{"formula": "BaCuV2O7", "sg": "Pnma", "xc": "ML-DFT-r2SCAN", "estimated band gap [eV]": 1.40}